# Predictions of a model fitted to DFT for possibly hypothetical materials

ML-r²SCAN predicts that ThGaBaN₃ in C2/c has a hole mass of 1.29 m0. ML-r2SCAN+U+rVV10 predicts that InK₂OCl₅ in Pnma has a hole mass of 10.7 m0. ML-r²SCAN gives Cu₂AgLaF₈ in I4̄ a hole mass of 20.3 m0. ML-r2SCAN+rVV10 predicts that Ca3URe2OsO14 in P-1 has a hole mass of 4.2 m0. ML-r2SCAN+U predicts that AlTl₃F₆ in Immm has a hole mass of 1.95 m0. ML-r²SCAN gives ScLaNaSbO₆ in P6₃mc a hole mass of 3.3 m0. ML-r2SCAN+rVV10 gives Ge₁₀H₁₀N₄O₄Se₂ in P2₁/c a hole mass of 1.89 m0. ML-r2SCAN+rVV10, without spin-orbit coupling, averaged at 300 K, over all directions predicts that PrTl₂S₂Br in P3̄m1 has an average effective mass of holes of 0.41 m0.